Cs2Ba3Bi4 [Pnma, No. 62]
functional: ML-r²SCAN+rVV10
mean electron mass: 1.0 m_e